Rough figures, taken from calculations and perturbed at random

monoclinic HfO2 (P21/c), Zr at a Hf site beside W on the Hf site by approximate HSE06 → neutral-state association energy 0.11 eV
alpha-Al2O3 (R-3c), Ge substituting for Al in the first coordination shell of Zn occupying one Al site by approximate HSE06 → transition level above valence band (+2/+1) 0.03 eV